Machine-learning estimates, not calculations

Task: estimate the ML-predicted r²SCAN+rVV10 result for ZrSi2-type HfGe<sub>2</sub>(001)/C49 ZrSi<sub>2</sub>(010).
Answer: work of separation W<sub>sep</sub> 2.64 J/m^2

Task: estimate the ML-predicted r²SCAN+rVV10 result for cubic TaC(100)/cubic Ge(100) (remark: this method failed a lab check: work of separation).
Answer: work of separation W<sub>sep</sub> 1.39 J/m^2

Task: estimate the ML-predicted r²SCAN+rVV10 result for cubic Cu<sub>3</sub>Au(111)/orthorhombic CoB(001).
Answer: work of separation W<sub>sep</sub> 3.27 J/m^2

Q: What does ML-predicted r²SCAN+rVV10 give for Im-3m Fe(110) on I4/mcm CuAl2(211)?
A: The work of separation W<sub>sep</sub> is 4.1 J/m^2.